{"formula": "amorphous Ta59Co41 oxide", "xc": "ML-DFT (r2SCAN)", "remark": "a learned potential made the glass", "static dielectric constant ε0": 17.0}